Properties predicted by machine learning (not first-principles results).

Formula & Symmetry & Method & Imaginary part of the dielectric function at 633 nm \\
\hline
Mn2Ge5 & C2/c & ML-DFT-r2SCAN & 28.4 \\
Ca3PtIn3Ge2 & P-62m & ML-DFT-r2SCAN & 26.8 \\
Ga$_4$Mg$_7$Ba$_3$ & C2/m & ML-DFT-r2SCAN & 18.9 \\
GaRhLa$_2$ & R3m & ML-DFT-r2SCAN & 15.1 \\
Pt$_3$Rh$_5$Ge$_2$ & Cmcm & ML-DFT-r2SCAN & 27.4 \\
SnGaLa & Cc & ML-DFT-r2SCAN & 20.1 \\
MgFe$_7$ & I4/mmm & ML-DFT-r2SCAN & 17.0 \\
AuPt$_4$Y$_5$ & P4/mmm & ML-DFT-r2SCAN & 8.7 \\
CuIrNiZr & Pmmm & ML-DFT-r2SCAN & 43.6 \\
Ag$_2$YLa & P4/mmm & ML-DFT-r2SCAN & 10.1 \\
Sn$_4$GaIr$_3$Ca$_2$ & P-4m2 & ML-DFT-r2SCAN & 13.1 \\
CsIr6Zn4As2 & P4/mmm & ML-DFT-r2SCAN & 17.5 \\
Ta2AlSe & Cmcm & ML-DFT-r2SCAN & 17.3 \\
Rh$_3$Ni$_{12}$Co$_3$Ga$_{14}$Sr$_2$ & P-31m & ML-DFT-r2SCAN & 17.3 \\
AuLa$_4$CaGe$_2$ & R-3m & ML-DFT-r2SCAN & 17.4 \\
CuRhNiZr & I-4m2 & ML-DFT-r2SCAN & 26.5 \\